{"formula": "AlCoLa3S7", "sg": "P63, No. 173", "xc": "ML-r2SCAN shifted to the HSE06 gap", "ideal solar cell efficiency η (thickness L = 0.5 μm, direct absorption) [%]": 8.8}